# A fitted model's guesses (not calculations)

[ML-DFT-r2SCAN] neodymium metaphosphate (NdP3O9) (C2221), (100) face, from the bulk band edges (remark: 4f levels left out): ionisation energy = 9.0 eV